Approximate values: calculated results with some random noise added.

Approximate HSE06 hybrid DFT puts the binding energy (positive if they attract) (between neutral defects) for an O-on-F substitution complexed with a La-on-Ca substitution (O<sub>F</sub>–La<sub>Ca</sub>) in alpha-calcium difluoride at about 5.47 eV.
For a system consisting of Na at an interstitial site complexed with a C-on-O substitution (Na<sub>i</sub>–C<sub>O</sub>) in alpha-quartz silicon(IV) oxide (No. 154) (remark: C_O–Na_i(+3) may not be converged; C_O–Na_i(+2) may not be converged; the host may rearrange around C_O–Na_i(+3)), the approximate HSE06 hybrid DFT transition level below conduction band (+3/+2) is about 6.73 eV.
Next is Sb substituting for Ge or Si at the interface of Ge grown on Si<sub>0.25</sub>Ge<sub>0.75</sub>(001) (at a coverage of 1.59 × 10¹⁴ atoms cm⁻²) (remark: the alloy is an ordered stand-in), where approximate r2SCAN meta-GGA puts the energy relative to the main interface site (in place of Ge, in the second atomic layer of Si0.25Ge0.75) at -0.05 eV.
Applied to a Cl-on-S substitution complexed with a Cl-on-S substitution (Cl<sub>S</sub>–Cl<sub>S</sub>) in 2H-tungsten(IV) sulfide (remark: Cl_S–Cl_S(+2) has its parts in two layers), approximate r2SCAN meta-GGA gives the transition level above valence band (+2/+1) as about 0.63 eV.
Within the approximate r²SCAN+rVV10 approximation, the work of separation for Rh(111) on CaZrO3(001) (orthorhombic perovskite structure) (remark: this method failed a lab check: a work of adhesion's change between two substrates) takes the value about 1.94 J/m².
Note that the approximate r2SCAN meta-GGA segregation energy per defect for a Σ11(113) grain boundary in Mo with S in hole 1 and C in hole 3 is -2.4 eV.
The approximate r2SCAN meta-GGA number for the migration barrier (within the (0 0 1) plane) of migration of the Ni interstitial in rhombohedral lithium metatantalate (q=0) is about 0.6 eV.
For a system consisting of H at an interstitial site complexed with H at an interstitial site (H<sub>i</sub>–H<sub>i</sub>) in theta-aluminum(III) oxide, the approximate HSE06 hybrid DFT metastable transition level above valence band (+1/0) is 1.18 eV.
Question: For V<sub>N</sub>-mediated P<sub>N</sub> diffusion in hexagonal boron nitride (q=+1), what is the migration barrier (within the (0 0 1) plane) in approximate HSE06 hybrid DFT? Answer: 5.4 eV.
Approximate r2SCAN meta-GGA | a vacancy of O next to a vacancy of Ti in tetragonal SrTiO3 (I4/mcm) (remark: sensitive to the host's soft mode; the perfect host can distort, which the reference lacks; v_Ti can rearrange into a lower defect) | binding energy (positive if they attract) (v_O(+2) + v_Ti(-4) → v_O–v_Ti(-2)) | 1.47 eV
The binding energy (positive if they attract) (Ta_Zr(+1) + O_i(+1) → Ta_Zr–O_i(+2)) for an O interstitial complexed with a Ta-on-Zr substitution (O<sub>i</sub>–Ta<sub>Zr</sub>) in m-zirconium(IV) oxide, according to approximate PBE0, is -0.47 eV.
Checked the approximate r2SCAN meta-GGA metastable transition level above valence band (0/-1) for a Hf-on-Si substitution complexed with a F-on-O substitution (Hf<sub>Si</sub>–F<sub>O</sub>) in quartz (silicon(IV) oxide) (No. 154) and got 3.6 eV.
At the approximate HSE06 hybrid DFT level, the transition level above valence band (-1/-2) for Li at an interstitial site complexed with a Lu-on-Hf substitution (Li<sub>i</sub>–Lu<sub>Hf</sub>) in monoclinic hafnium(IV) oxide (remark: some electrons of Lu_Hf–Li_i(-1) may be the host's own; some electrons of Lu_Hf–Li_i(-2) may be the host's own) is 6.0 eV.
The short answer is that the approximate HSE06 hybrid DFT energy relative to the main interface site (in place of Ge, in the interior of Ge) for C substituting for Ge or Si at the Ge/Si(001) heterointerface (at a coverage of 1.69 × 10¹⁴ atoms cm⁻²) is about 0.44 eV.
Q: What is the approximate HSE06 hybrid DFT binding energy (positive if they attract) (between neutral defects) for a F-on-C substitution complexed with an As-on-Si substitution (F<sub>C</sub>–As<sub>Si</sub>) in 4H-carborundum (No. 186)? A: about 2.54 eV.
The metastable transition level above valence band (0/-1) that approximate r2SCAN meta-GGA assigns to Si on B's site next to Si on B's site in h-BN (P63/mmc) is about 4.45 eV.
Property: electron barrier; system: Fm-3m Ag(111) on I4/mmm Ca2ZnN2(001) (remark: this method failed a lab check: a barrier's change between two metals on one substrate); approximate r²SCAN+rVV10 with HSE06 band edges value: about 1.5 eV.
